Surrogate-model predictions

Q: What does ML-predicted r2SCAN+rVV10 give for hexagonal GaN(11$\bar{2}$0)/Cu$_{3}$NbS$_{4}$(110)?
A: The work of separation W$_{sep}$ is 0.86 J/m2.

Task: estimate the ML-predicted r2SCAN+rVV10 result for PdSb$_{2}$(111)/ScB$_{12}$(111).
Answer: work of separation W$_{sep}$ 2.94 J/m2

Task: estimate the ML-predicted r2SCAN+rVV10 result for the orthorhombic perovskite-type YAlO$_{3}$(100)–Nb(110) interface (remark: this method failed a lab check: a work of adhesion's change between two substrates).
Answer: work of separation W$_{sep}$ 1.89 J/m2

Q: What does ML-predicted r2SCAN+rVV10 give for Ta$_{2}$Si(211)/RbCl(110) (remark: this method failed a lab check: work of separation)?
A: The work of separation W$_{sep}$ is 0.56 J/m2.

Task: estimate the ML-predicted r2SCAN+rVV10 result for Ru(0001)/CuAl(10$\bar{1}$).
Answer: work of separation W$_{sep}$ 4.11 J/m2

Task: estimate the ML-predicted r2SCAN+rVV10 result for R-3m Ba3As2O8(0001) on Pnma BaBr2(001).
Answer: work of separation W$_{sep}$ 0.42 J/m2

Task: estimate the ML-predicted r2SCAN+rVV10 result for Pm-3m PrMg(111) on F-43m SiC(111)A (remark: this method failed a lab check: work of separation).
Answer: work of separation W$_{sep}$ 3.75 J/m2

Task: estimate the ML-predicted r2SCAN+rVV10 result for Tm(10$\bar{1}$0)/Pt$_{3}$Ge(211).
Answer: work of separation W$_{sep}$ 4.65 J/m2